# Approximate values from a learned model for known or invented materials (not calculations)

1. V3C2(01-12) surface (#164): ML-DFT (r2SCAN) electron work function 4.08 eV
2. amorphous silicon aluminum boron phosphorus oxide (Al/(Si+Al+B+P) = 0.19, B/(Si+Al+B+P) = 0.18, P/(Si+Al+B+P) = 0.05): ML-r2SCAN with HSE06's shift (remark: a learned potential made the glass; this method failed a lab check) estimated E_Tauc 7.32 eV
3. amorphous In76Mg24 oxide: ML-r2SCAN+rVV10 (remark: a learned potential made the glass) mass density 6.22 g/cm^3
4. Ba2SrAl2Ge2 (#71): ML-DFT (r2SCAN) shear modulus of elasticity 25.2 GPa